alpha-Cu₂V₂O₇, copper vacancy (Va_Cu) diffusion, ion charge: 2, path: the easiest
functional: ML-HSE06 on a learned potential's paths
migration energy: 1.0 eV

ordered CaZr₀.₁₂₅Ti₀.₈₇₅O₃ (I4mm), calcium vacancy (Vac_Ca) diffusion, ion charge: 2, path: the easiest
functional: ML-r2SCAN on a learned potential's paths
migration energy: 2.5 eV

Bi₂Se₃ (bismuth selenide) (R3̄m), Seᵢ migration, path: the easiest
functional: ML-r2SCAN+rVV10 on a learned potential's paths
migration energy: 0.7 eV

Ba₂Ta₂O₇ (barium tantalum oxide) (Fd3̄m), barium vacancy (Vac_Ba) diffusion, ion charge: 2, path: the easiest
functional: ML-HSE06 on a learned potential's paths
migration energy: 1.8 eV